Estimates from a network trained on simulations for real and hypothetical materials (not simulated directly).

[ML-r2SCAN+rVV10] tetragonal NbPd3(112)/trigonal GaPO4(0001) (remark: this method failed a lab check): work of separation per unit area = 2.33 J/m²
[ML-r2SCAN+rVV10] rock-salt LiI(100)/monoclinic As2Te3(100) (remark: this method failed a lab check): work of separation per unit area = 0.22 J/m²
[ML-r2SCAN+rVV10] rhombohedral LaAlO3(11-20)/cubic SrO(100) (remark: this method failed a lab check): work of separation per unit area = 0.74 J/m²
[ML-r2SCAN+rVV10] hexagonal LaCu2(10-11)/orthorhombic CaCl2(100) (remark: this method failed a lab check): work of separation per unit area = 0.63 J/m²